compound & space group & theory & result \\
\hline
MgAu2(WO4)4 & Fdd2 & ML-r2SCAN shifted to the HSE06 gap & refractive index at 589 nm (along c) 2.18 \\
As2Ca3O14TeZn3 & P321 & ML-r2SCAN meta-GGA & largest longitudinal g 56 mV m/N \\